{"formula": "Ba5Ta2O10", "sg": "Cmc21", "xc": "ML-DFT-HSE06", "reflectance below the gap": 0.100}
{"formula": "Cd3BeTe4", "sg": "P-43m", "xc": "ML-DFT-HSE06", "reflectance below the gap": 0.205}
{"formula": "CdHfCl6", "sg": "C2/c", "xc": "ML-DFT-HSE06", "reflectance below the gap": 0.080}
{"formula": "AgHg2BSe4", "sg": "P212121", "xc": "ML-DFT-HSE06", "reflectance below the gap": 0.238}
{"formula": "CuMoF6", "sg": "P-1", "xc": "ML-r²SCAN+U and HSE06", "reflectance below the gap": 0.0616}
{"formula": "SrLaMgRuO6", "sg": "Pc", "xc": "ML-r²SCAN and HSE06", "reflectance below the gap": 0.140}
{"formula": "KLaFe(CN)6", "sg": "P-31c", "xc": "ML-DFT-r2SCAN", "reflectance below the gap": 0.068}
{"formula": "TiZn4CoPdS8", "sg": "C2", "xc": "ML-DFT-HSE06", "reflectance below the gap": 0.214}
{"formula": "Ra3SnS5", "sg": "P-43m", "xc": "ML-DFT-r2SCAN", "reflectance below the gap": 0.138}
{"formula": "Zr3MnPb7O15", "sg": "Amm2", "xc": "ML-DFT-HSE06", "reflectance below the gap": 0.157}
{"formula": "Zn2Al2Se5", "sg": "C2", "xc": "ML-DFT-HSE06", "reflectance below the gap": 0.165}
{"formula": "Ba9Ra3P8O32", "sg": "P1", "xc": "ML-DFT-r2SCAN", "reflectance below the gap": 0.0678}
{"formula": "Ba3In2UO9", "sg": "Immm", "xc": "ML-DFT-r2SCAN", "reflectance below the gap": 0.124}
{"formula": "Li2BeGeS4", "sg": "I-4", "xc": "ML-DFT-HSE06", "reflectance below the gap": 0.129}
{"formula": "Ra2SiO4", "sg": "Pnma", "xc": "ML-DFT-HSE06", "reflectance below the gap": 0.081}
{"formula": "SrCoTeO5", "sg": "C2/c", "xc": "ML-DFT-HSE06", "reflectance below the gap": 0.095}
{"formula": "ZnAlCrO4", "sg": "Imma", "xc": "ML-DFT-HSE06", "reflectance below the gap": 0.102}
{"formula": "Sr6Ba7H26", "sg": "C2/m", "xc": "ML-DFT-HSE06", "reflectance below the gap": 0.109}
{"formula": "GdAgOTe", "sg": "P4/nmm", "xc": "ML-DFT-HSE06", "reflectance below the gap": 0.214}
{"formula": "Ba2TmBiO6", "sg": "R-3", "xc": "ML-DFT-HSE06", "reflectance below the gap": 0.117}
{"formula": "Zr2Co2InBi", "sg": "I-42d", "xc": "ML-DFT-r2SCAN", "reflectance below the gap": 0.416}
{"formula": "BeP2", "sg": "P21/c", "xc": "ML-DFT-r2SCAN", "reflectance below the gap": 0.238}
{"formula": "K3SiF7", "sg": "P4/mbm", "xc": "ML-DFT-r2SCAN", "reflectance below the gap": 0.0276}
{"formula": "CeAlBO5", "sg": "C2/c", "xc": "ML-DFT-HSE06", "reflectance below the gap": 0.116}
{"formula": "CsHTe2O6F2", "sg": "C2/c", "xc": "ML-DFT-HSE06", "reflectance below the gap": 0.068}
{"formula": "Ra2LaCu2TaO8", "sg": "P21/c", "xc": "ML-DFT-r2SCAN", "reflectance below the gap": 0.166}
{"formula": "RbAlS2", "sg": "P63/mmc", "xc": "ML-DFT-HSE06", "reflectance below the gap": 0.116}
{"formula": "Zr(SeO3)2", "sg": "P21/c", "xc": "ML-DFT-r2SCAN", "reflectance below the gap": 0.092}
{"formula": "Sr2NiF8", "sg": "C2/m", "xc": "ML-r²SCAN+U and HSE06", "reflectance below the gap": 0.0504}
{"formula": "BaNb2O6", "sg": "P4/m", "xc": "ML-DFT-HSE06", "reflectance below the gap": 0.137}
{"formula": "BeCdO2", "sg": "Pmc21", "xc": "ML-DFT-r2SCAN", "reflectance below the gap": 0.119}
{"formula": "spinel Ni2MnO4", "xc": "ML-PBEsol+U", "reflectance below the gap": 0.227}